Estimates for ideal, clean interfaces

Task: estimate the ML-estimated r²SCAN+rVV10 result for the interface between Pd(001) and Ni$_2$B(101) (CuAl2 type) (remark: this method has passed no lab check, and failed one on pairs that react).
Answer: interfacial cleavage energy 3.94 J/m^2

Q: What does ML-estimated r²SCAN+rVV10 give for Pd$_4$Se(001) grown on Fe$_2$O$_3$(01$\bar{1}$2) (remark: this method failed a lab check: work of separation)?
A: The work of separation (WoS) is 1.92 J/m^2.

Task: estimate the ML-estimated r²SCAN+rVV10 result for Nb(100) grown on Ag$_2$BaSnS$_4$(010) (remark: this method failed a lab check: work of separation).
Answer: work of separation (WoS) 2.89 J/m^2

Q: What does ML-estimated r²SCAN+rVV10 give for Zr$_2$InN(0001) grown on Y$_3$Ge$_5$(001)?
A: The work of separation (WoS) is 3.61 J/m^2.